Estimates for ideal, clean interfaces

Pm-3m PrCd(100) on Pm-3m NbO(100) was studied in ML-predicted r2SCAN+rVV10, where its work per unit area to separate the interface into two free surfaces equals 2.4 J m⁻².
Pt3Ge2(101) grown on MoP(10-10) was studied in ML-predicted r2SCAN+rVV10, where its work per unit area to separate the interface into two free surfaces equals 2.1 J m⁻².
Within ML-predicted r2SCAN+rVV10, Ti-terminated Ti3SiC2(0001) (312 MAX type) covered by La(001) (remark: this method has passed no lab check, and failed one on pairs that react) is found to have a reversible work per unit area to separate the interface into two free surfaces of 2.4 J m⁻².
SrMg(111) grown on Si(111) was studied in ML-predicted r2SCAN+rVV10 (remark: this method failed a lab check: work of separation), where its work per unit area to separate the interface into two free surfaces equals 2.5 J m⁻².
Within ML-predicted r2SCAN+rVV10, TmOI(001) grown on Sb2S3(100) is found to have a work per unit area to separate the interface into two free surfaces of 0.2 J m⁻².
BaNbO3(111) grown on InSe(0001) (P63/mmc) was studied in ML-predicted r2SCAN+rVV10 (remark: this method failed a lab check: work of separation), where its work per unit area to separate the interface into two free surfaces equals 1 J m⁻².
Within ML-predicted r2SCAN+rVV10, PtCoO2(11−20) (delafossite type) covered by Cr(110) (remark: this method has passed no lab check, and failed one on pairs that react) is found to have a reversible work per unit area to separate the interface into two free surfaces of 3.9 J m⁻².
Sr(0001) grown on TaON(100) was studied in ML-predicted r2SCAN+rVV10 (remark: this method failed a lab check: work of separation), where its work per unit area to separate the interface into two free surfaces equals 1.8 J m⁻².
Within ML-predicted r2SCAN+rVV10, YSi(010) (CrB type) covered by Ir(111) (remark: this method has passed no lab check, and failed one on pairs that react) is found to have a reversible work per unit area to separate the interface into two free surfaces of 3.5 J m⁻².
Within ML-predicted r2SCAN+rVV10, Pm-3m NiAl(110) on Cmcm YGe(001) is found to have a work per unit area to separate the interface into two free surfaces of 2.1 J m⁻².
Within ML-predicted r2SCAN+rVV10, Mn2Au(103) grown on CuAl(11-2) is found to have a work per unit area to separate the interface into two free surfaces of 2.5 J m⁻².
P63/mmc PdTe(10-10) on P-4m2 AlGaAs2(001) [zincblende (100)] was studied in ML-predicted r2SCAN+rVV10 (remark: this method failed a lab check: work of separation), where its work per unit area to separate the interface into two free surfaces equals 0.7 J m⁻².
CoSi2(111) (fluorite type) covered by Tl(0001) was studied in ML-predicted r2SCAN+rVV10 (remark: this method has passed no lab check, and failed one on pairs that react), where its reversible work per unit area to separate the interface into two free surfaces equals 1.5 J m⁻².
Within ML-predicted r2SCAN+rVV10, WO3(−101) (monoclinic tungsten trioxide type) covered by Li(110) (remark: this method failed a lab check: a work of adhesion's change between two substrates) is found to have a reversible work per unit area to separate the interface into two free surfaces of 2.1 J m⁻².
Within ML-predicted r2SCAN+rVV10, ZnWO4(110) grown on PdF4(110) is found to have a work per unit area to separate the interface into two free surfaces of 1.2 J m⁻².
NaI(100) grown on Ag2BaSnS4(001) was studied in ML-predicted r2SCAN+rVV10, where its work per unit area to separate the interface into two free surfaces equals 0.2 J m⁻².